ML estimates for known or invented materials (not calculations)

* Cu3Ge2Y (space group #191): ML-r2SCAN meta-GGA orientation-averaged linear expansion coefficient α(300 K) 16.6 ppm/K